Estimated by a model fitted to DFT

α-quartz SiO2 (P3221), Mg on Si's site next to interstitial vanadium (V, which isn't a vacancy) / ML-estimated HSE (remark: shallow levels aren't counted) / (2+/+) level's depth below the conduction band minimum 7.08 eV
4H-SiC, nearest-neighbor pair of Si replacing a C atom and a Mg_Si substitution / ML-HSE06 / binding energy when E_F lies at the conduction band's bottom -0.3 eV